Rough figures, taken from calculations and perturbed at random

Calculations on vanadium at the Si position next to a vacant C site in 4H-SiC with approximate HSE06 yield a double acceptor level (-1/-2) above Ev of 3.46 eV.